Co₂MnSi(111) on top of CdCl₂(0001) by ML-r2SCAN+rVV10 with HSE06 band edges (remark: this method failed a lab check) -> n-type barrier height 0.13 eV
Ru₅Si₃(010) on top of monoclinic HfO₂(11-1), lattice match 2 by ML-r2SCAN+rVV10 with HSE06 band edges (remark: this method failed a lab check) -> n-type barrier height 1.96 eV
Fd-3m MgCu2(111) on I-42d CuAlS2(101) by ML-r2SCAN+rVV10 with HSE06 band edges (remark: this method failed a lab check) -> n-type barrier height 1.58 eV
LuRh₂(110) on top of Sr₄As₂O(001) by ML-r2SCAN+rVV10 with HSE06 band edges (remark: this method failed a lab check) -> n-type barrier height 0.47 eV
YbHg(110) on top of ε-GaSe(0001) by ML-r2SCAN+rVV10 with HSE06 band edges (remark: this method failed a lab check) -> n-type barrier height 0.29 eV
ScSe(100) on top of AlAs(110) by ML-r2SCAN+rVV10 with HSE06 band edges (remark: this method failed a lab check) -> n-type barrier height 0.85 eV
Cmcm ScGe(010) on F-43m BAs(110) by ML-r2SCAN+rVV10 with HSE06 band edges (remark: this method failed a lab check) -> n-type barrier height 1.48 eV
Im-3m Na(110) on P63/mmc BN(0001) by ML-r2SCAN+rVV10 with HSE06 band edges (remark: this method failed a lab check) -> n-type barrier height 1.08 eV
Pa-3 PdAs2(110) on Pn-3m SiC2N4(100) by ML-r2SCAN+rVV10 with HSE06 band edges (remark: this method failed a lab check) -> n-type barrier height 3.56 eV
Im-3m Fe(100) on Cc Cu2GeS3(010) by ML-r2SCAN+rVV10 with HSE06 band edges (remark: this method failed a lab check) -> n-type barrier height 0.43 eV
Ta(100) on top of AgLaOS(001), lattice match 4 by ML-r2SCAN+rVV10 with HSE06 band edges (remark: this method failed a lab check) -> n-type barrier height 0.46 eV
ZrTe(10-11) on top of Ag₂ZnSiO₄(010) by ML-r2SCAN+rVV10 with HSE06 band edges (remark: this method failed a lab check) -> n-type barrier height 0.07 eV
Co₂AlSi₂(01-11) on top of hexagonal CdSe(10-10) by ML-r2SCAN+rVV10 with HSE06 band edges (remark: this method failed a lab check) -> n-type barrier height 0.07 eV
MnAs(10-10) on top of YOF(0001) by ML-r2SCAN+rVV10 with HSE06 band edges (remark: this method failed a lab check) -> n-type barrier height 3.44 eV
Fm-3m Pd(100) on Pnna SnWO4(010) by ML-r2SCAN+rVV10 with HSE06 band edges (remark: this method failed a lab check) -> n-type barrier height 0.51 eV
Ta₅Si₃(101) on top of PtO₂(010) by ML-r2SCAN+rVV10 with HSE06 band edges (remark: this method failed a lab check) -> n-type barrier height 0.86 eV
TaIr₃(100) on top of BP(110) by ML-r2SCAN+rVV10 with HSE06 band edges (remark: this method failed a lab check) -> n-type barrier height 1.31 eV
P63/mmc V2AlC(0001) on Pm-3m K3AuO(110) by ML-r2SCAN+rVV10 with HSE06 band edges (remark: this method failed a lab check) -> n-type barrier height 0.85 eV
Sm(0001) on top of BaZrO₃(100) by ML-r2SCAN+rVV10 with HSE06 band edges (remark: this method failed a lab check; 4f levels left out) -> n-type barrier height 0.36 eV
NiGe(101) on top of YCuO₂(10-10), lattice match 2 by ML-r2SCAN+rVV10 with HSE06 band edges (remark: this method failed a lab check) -> n-type barrier height 1.98 eV
I4/m Ti5Te4(100) on P42/mnm GeO2(100) by ML-r2SCAN+rVV10 with HSE06 band edges (remark: this method failed a lab check) -> n-type barrier height -0.11 eV
Cd(0001) on top of CaO(100), lattice match 2 by ML-r2SCAN+rVV10 with HSE06 band edges (remark: this method failed a lab check) -> n-type barrier height 2.59 eV
PtIn₂(110) on top of RbO(011), lattice match 2 by ML-r2SCAN+rVV10 with HSE06 band edges (remark: this method failed a lab check) -> n-type barrier height 2.69 eV
NdSe(100) on top of HgF₂(111) by ML-r2SCAN+rVV10 with HSE06 band edges (remark: this method failed a lab check; 4f levels left out) -> n-type barrier height -0.32 eV
PtGe₂(101) on top of BPO₄(100) by ML-r2SCAN+rVV10 with HSE06 band edges (remark: this method failed a lab check) -> n-type barrier height 2.26 eV
MoSi₂(101) on top of InP(110) by ML-r2SCAN+rVV10 with HSE06 band edges (remark: this method failed a lab check) -> n-type barrier height 0.11 eV
I41md NbAs(001) on P4/nmm LaCuOS(102) by ML-r2SCAN+rVV10 with HSE06 band edges (remark: this method failed a lab check) -> n-type barrier height 1.18 eV
Co₂MnSi(110) on top of TlCl(110), lattice match 3 by ML-r2SCAN+rVV10 with HSE06 band edges (remark: this method failed a lab check) -> n-type barrier height 0.13 eV
TiH₂(101) on top of TiO₂(112) (I4₁/amd) by ML-r2SCAN+rVV10 with HSE06 band edges (remark: this method failed a lab check) -> n-type barrier height 0.18 eV
Gd₂BiO₂(001) on top of Cu₂MgSiS₄(110) by ML-r2SCAN+rVV10 with HSE06 band edges (remark: this method failed a lab check; 4f levels left out) -> n-type barrier height 1.24 eV
Fm-3m Rh(100) on P63/mmc Al5C3N(0001) by ML-r2SCAN+rVV10 with HSE06 band edges (remark: this method failed a lab check) -> n-type barrier height 0.89 eV
Ru₅Si₃(010) on top of Hf₂N₂S(01-11) by ML-r2SCAN+rVV10 with HSE06 band edges (remark: this method failed a lab check) -> n-type barrier height 0.46 eV